However they are worded, all statements below give machine-learned estimates of the named method's results, not calculations or measurements. Some random noise has been added.

For substitutional C on the Si site in the interfacial region of Tm/SiGe(110) (remark: an idealized interface), the segregation energy (energy change on moving the dopant from inside the semiconductor to its most stable interface site) expected from surrogate r2SCAN is -1.3 eV.
The entry for Sn substituting for Si at the interface of Si(001) with an overlayer of amorphous Al2Ti2O7 (remark: an idealized interface; a learned potential made the glass) records the surrogate r2SCAN interface segregation energy (lowest-energy interface site minus semiconductor bulk site) as -0.18 eV.
In surrogate r2SCAN, the segregation energy per dopant atom associated with Sb on a host lattice site at the plane of contact between Ir and Ge(001) (remark: an idealized interface) is about -1.6 eV.
Surrogate r2SCAN | the Y3Ge5 (AlB2 type with ordered vacancies)/Si(111) interface with B on the Si sublattice (remark: an idealized interface) | interfacial segregation energy (energy at the preferred interface site, taking the semiconductor interior as zero) | about -0.4 eV
The surrogate r2SCAN number for the energy of segregation (dopant at the optimal interface site minus dopant in the semiconductor) of the Al-on-Ge substitution sitting between the SrSi film and the Ge(001) surface (remark: an idealized interface) is about -0.7 eV.
Q: What is the surrogate r2SCAN interfacial dopant segregation energy for a substitutional As atom at the interface that SiGe(110) forms with PdSi (remark: an idealized interface)? A: -0.95 eV.
The surrogate r2SCAN number for the segregation energy per dopant atom of an interstitial Ru atom sitting between the HfGe film and the SiGe(001) surface (remark: an idealized interface) is -1.9 eV.
Our surrogate r2SCAN estimate of the segregation energy (final minus initial energy as the dopant leaves the semiconductor interior for the best interface site) for an interstitial Al atom at the interface of ScRu on Ge(001) (remark: an idealized interface) is -2.3 eV.
We report the surrogate r2SCAN bulk-to-interface transfer energy (dopant energy at the best interface site minus that in the semiconductor) for the Ta2B/Si(110) heterointerface hosting an extra Ta atom between lattice sites (remark: an idealized interface) as -2.8 eV.
